At the ML-r²SCAN + spin-orbit coupling level, Na4Ca2SnSb4 in Cc shows a bandgap (r2SCAN, SOC included) of 0.30 eV.